Estimates, from a fitted model

Each compound, then its ML-estimated linear thermal expansion coefficient [×10⁻⁶ K⁻¹]
B2Pd2Tb | 10.1
Sr2NiN2 | 17.1
hexagonal CaMn2 (P63/mmc) | 17.5
Dy2MgC | 10.0
Nd0.99Y0.01 | 13.2
NdEr2P3 | 9.8
Ba2C5N8 | 17.5
HfO | 7.5